Values estimated by a neural network for materials that may not exist (not calculations)

ML-DFT-r2SCAN run on orthorhombic RbBi(SCN)4(001) (P21212) finished: surface energy = 0.1 J/m2
ML-r2SCAN+rVV10 run on amorphous Ge41As22Te37 (remark: a learned potential made the glass) finished: density = 5.3 g/cm³
ML-DFT-r2SCAN run on tetragonal CoNiBeSi (P4mm) finished: bulk modulus = 218 GPa
ML-r2SCAN+rVV10 run on a-B58H32Ti10 (mass density 1.875 g cm⁻³) (remark: a learned potential made the glass) finished: formation energy = -0.1 eV/atom
an ML model of a dielectric-dependent hybrid + SOC run on KTa0.25Nb0.75O3/LaGaO3 on SrSnO3(001) (remark: this method failed a lab check) finished: electron barrier from the first layer into the second = 2.3 eV
ML-r2SCAN+rVV10 with HSE06 band edges run on Sc(0001) contact to 1L PtS2 (remark: this method failed a lab check) finished: electron barrier = 1.8 eV
ML-DFT-HSE06 run on monoclinic Ba7CdGe12O32 (Cc) finished: electronic permittivity = 3.0
ML-DFT-HSE06 run on amorphous Si61Y24La15 oxynitride with 36% N (remark: a learned potential made the glass) finished: predicted gap with tail states = 4.4 eV
ML-r2SCAN+rVV10 run on PbTe(110) on a bcc W(110) substrate (remark: this method failed a lab check) finished: work of separation = 2.3 J/m²
ML-DFT-r2SCAN run on tetragonal VMoS2 (P42/mnm) finished: energy of formation = -0.8 eV/atom
ML-HSE06 + SOC run on In0.4375Ga0.5625As0.4375Sb0.5625/AlSb, coherently strained to (001)-oriented GaSb (remark: this method failed a lab check) finished: hole barrier from the first layer into the second = 0.2 eV
ML-r2SCAN with HSE06's shift run on amorphous Zr70Al30 oxide (remark: a learned potential made the glass; this method failed a lab check) finished: predicted Tauc gap = 5.2 eV
ML-r2SCAN+rVV10 run on monoclinic KTl2Cu3Pd6ClF20 (P21/m) finished: mean electron mass = 10 m_e
ML-r2SCAN+rVV10 run on hexagonal TaV3Te8 (P-6m2) finished: shear modulus = 20 GPa
ML-DFT-r2SCAN run on monoclinic Zn26Cu4Pd6Pt (C2/m) finished: bulk modulus = 124 GPa
ML-r2SCAN+rVV10 run on C5H8N2 (P21/c) finished: mean electron mass = 3 m_e